Properties predicted by machine learning for materials that may not exist.

As₂₇P₂₃Nb₅₀ glass by ML-r²SCAN with HSE06's shift (remark: a learned potential made the glass; this method failed a lab check) -> predicted Tauc gap 2.55 eV